At the ML-r²SCAN+rVV10 level, P-4m2 InGaP2(100) [zincblende (110)] on Pm-3m K3OI(100) (remark: this method failed a lab check) shows a work of separation of 1.04 J/m².
At the ML-r²SCAN with HSE06 band edges level, Co2Si on Si(110), with segregated Se (remark: this method failed a lab check) shows an electron barrier of 0.33 eV.
At the ML-r2SCAN level, the (102) TiCr5P3 surface (P21/m, No. 11) shows a work function of 4.07 eV.
According to ML-r2SCAN, Eu3TaO7 (Cmcm, No. 63) has a plasma frequency of 0.39 eV.
According to ML-HSE06, the (131) surface of YAgF4 (Cmmm) (from the bulk band edges) has an ionization energy of 7.52 eV.
According to ML-r²SCAN+rVV10, amorphous Ga23Li29Te48 (remark: a learned potential made the glass) has a formation energy of -0.54 eV/atom.
At the ML-r2SCAN level, CsNaMgO2 (C2/c) shows a hole mass of 5.7 m_e.
At the ML-r²SCAN+rVV10 level, 1L-MoS2 contacted by titanium carbide (100) shows a unrelaxed work of separation of 0.47 J/m².
According to ML-HSE06, ScCo6P4 (P-6m2, No. 187) has a predicted band gap of 0.00 eV.
According to ML-r2SCAN, the (0001) Sr3Ca3La3Sc3Mn2Se16 surface (R-3m, No. 166) has a work function of 4.82 eV.
According to ML-r²SCAN with HSE06 band edges, a Ta3Au contact to gallium nitride (10-10) (remark: this method failed a lab check) has an electron barrier of 0.73 eV.
At the ML model of a dielectric-dependent hybrid + spin-orbit coupling level, the strontium stannate/sodium antimonate heterojunction, strained to PrScO3 (001) (remark: this method failed a lab check) shows an electron barrier from the first layer into the second of -1.54 eV.
According to ML-r²SCAN+rVV10, CuAu(101)/tin dioxide (100) (remark: this method failed a lab check) has a work of separation of 1.05 J/m².
According to ML-r2SCAN, amorphous Si36Mg30Y27Ti7 oxynitride with 40% N (remark: a learned potential made the glass) has a formation energy of -2.41 eV/atom.
According to ML-r²SCAN+rVV10 with HSE06 band edges, a tetragonal Ta2Ni(110)/cubic zinc thioaluminate (110) stack (remark: this method failed a lab check) has an electron barrier of 0.91 eV.
At the ML-HSE06 + spin-orbit coupling level, In0.625Al0.1875Ga0.1875As/In0.375Al0.25Ga0.375As on InP(001) (remark: this method failed a lab check) shows a hole barrier from the first layer into the second of 0.01 eV.